Machine-learning estimates, not calculations

With ML-predicted DFT-HSE06, we obtain for Pd hopping between interstitial positions in tetragonal titanium(IV) oxide (No. 136) (rutile, net charge 0) a migration barrier of 0.64 eV. Calculations on F hopping between interstitial positions in cubic metallic silver (No. 225) (fcc) with estimated DFT-r2SCAN yield a migration barrier of 0.32 eV. With surrogate DFT-r2SCAN, we obtain for As migration by the vacancy mechanism in MgO (Fm-3m) (rock-salt, on O's site, paired with a vacancy of O, charge -1) a migration barrier of 4.78 eV. Calculations on Pt hopping between interstitial positions in cubic zinc monosulfide (No. 216) (zinc-blende, net charge 0) with ML-predicted DFT-r2SCAN yield a migration barrier of 0.86 eV. Calculations on diffusion of Ru-site F via Ru vacancies in Ru (P6_3/mmc, no. 194) (hcp) with ML-estimated DFT-r2SCAN yield a migration barrier of 1.54 eV. Calculations on diffusion of the Ru$_{\mathrm{N}}$-V$_{\mathrm{N}}$ complex in hexagonal tantalum(III) nitride (No. 187) (WC-type) with estimated DFT-r2SCAN yield a migration barrier of 4.58 eV. With estimated DFT-r2SCAN, we obtain for Zn hopping between interstitial positions in monoclinic zirconium(IV) oxide (No. 14) (monoclinic, doubly positive) a migration barrier of 2.22 eV. Calculations on In hopping between interstitial positions in hexagonal zinc monoxide (No. 186) (wurtzite, triply positive) with ML-predicted DFT-r2SCAN yield a migration barrier of 1.12 eV. With ML-DFT-HSE06, we obtain for Ge hopping between interstitial positions in hexagonal tungsten(IV) sulfide (No. 194) (bulk 2H, doubly positive) a migration barrier of 1.33 eV. Calculations on Nb hopping between interstitial positions in trigonal lanthanum sesquioxide (No. 164) (hexagonal, net charge +5) with ML-estimated DFT-r2SCAN yield a migration barrier of 1.68 eV. Calculations on La hopping between interstitial positions in tetragonal tin(II) oxide (No. 129) (tetragonal, triply positive) with ML-DFT-r2SCAN yield a migration barrier of 1.06 eV. Calculations on Co hopping between interstitial positions in tetragonal tin(IV) oxide (No. 136) (rutile, singly positive) with ML-estimated DFT-HSE06 yield a migration barrier of 0.47 eV.